At the ML-r²SCAN+rVV10 level, a TaSe₂ contact to 1L Bi₂Se₃ shows a work of separation without relaxation of 0.26 J/m2.
At the ML-r²SCAN+rVV10 level, a TiTe₂ contact to 1L GeSe shows a work of separation without relaxation of 0.33 J/m2.
According to ML-r²SCAN+rVV10, monolayer SnO on PtTe has a work of separation without relaxation of 0.28 J/m2.
According to ML-r²SCAN+rVV10, a NiTe₂ contact to 1L GeS has a work of separation without relaxation of 0.36 J/m2.